Surrogate-model predictions for real and hypothetical materials:

At the ML-r2SCAN+rVV10 shifted to the HSE06 gap level, C6H8Cl2CuSi2 (C2/m) shows an optical constant n at 589 nm of 1.80.

At the ML-r2SCAN+U shifted to the HSE06 gap level, KMo2P3O12 (C2) shows an optical constant n at 589 nm of 1.89.

At the ML-r2SCAN shifted to the HSE06 gap level, PuK7O6 (R3) shows an optical constant n at 589 nm of 1.77.

According to ML-r2SCAN shifted to the HSE06 gap, Mg3PN (R-3c) has an optical constant n at 589 nm of 2.99.

According to ML-r2SCAN shifted to the HSE06 gap, MgSr2B6O12 (P-1) has an optical constant n at 589 nm of 1.63.

According to ML-r2SCAN+rVV10 shifted to the HSE06 gap, Sr4TeS3 (R-3m) has an optical constant n at 589 nm of 2.28.

According to ML-r2SCAN shifted to the HSE06 gap, SrF3 (P21/m) has an optical constant n at 589 nm of 1.90.

At the ML-r2SCAN shifted to the HSE06 gap + spin-orbit coupling level, Bi2Ag2Na3Rb (Pm) shows an optical constant n at 589 nm of 3.86.

According to ML-r2SCAN shifted to the HSE06 gap, GdRa2BrO6 (R-3) has an optical constant n at 589 nm of 2.03.

According to ML-r2SCAN+U+rVV10 shifted to the HSE06 gap, SeO2H2 (C2/m) has an optical constant n at 589 nm of 1.84.

According to ML-r2SCAN+rVV10 shifted to the HSE06 gap, TeO4H2 (Pbam) has an optical constant n at 589 nm of 1.87.

According to ML-r2SCAN shifted to the HSE06 gap, GaScLi2O4 (P2/m) has an optical constant n at 589 nm of 1.90.

At the ML-r2SCAN+U+rVV10 shifted to the HSE06 gap level, PdCdTlCl6 (P1) shows an optical constant n at 589 nm of 2.25.

At the ML-r2SCAN shifted to the HSE06 gap level, KNdS2O8 (P2_1/c) shows an optical constant n at 589 nm of 1.65.

According to ML-r2SCAN shifted to the HSE06 gap, AuMgCuO4 (Imma) has an optical constant n at 589 nm of 2.98.

At the ML-r2SCAN shifted to the HSE06 gap level, K2NbO3F (I4/m) shows an optical constant n at 589 nm of 1.79.

At the ML-r2SCAN+rVV10 shifted to the HSE06 gap level, Bi2Cu2K3Rb (I4_1md) shows an optical constant n at 589 nm of 4.02.

At the ML-r2SCAN shifted to the HSE06 gap level, TcSr2F8 (C2/m) shows an optical constant n at 589 nm of 1.51.

According to ML-r2SCAN shifted to the HSE06 gap, lutetium niobate (LuNbO4) (R3m) has an optical constant n at 589 nm of 2.20.

According to ML-r2SCAN shifted to the HSE06 gap, BaMg2V2O8 (R-3) has an optical constant n at 589 nm of 2.01.

At the ML-r2SCAN shifted to the HSE06 gap level, Cd2Li2RbBr7 (I4/mmm) shows an optical constant n at 589 nm of 1.93.

At the ML-r2SCAN+rVV10 shifted to the HSE06 gap level, GeSiS3 (P2_1/c) shows an optical constant n at 589 nm of 2.62.

According to ML-r2SCAN shifted to the HSE06 gap, Bi3TlF10 (Pmma) has an optical constant n at 589 nm of 1.86.

According to ML-r2SCAN+rVV10 shifted to the HSE06 gap, SnSc2O4 (Pnma) has an optical constant n at 589 nm of 2.44.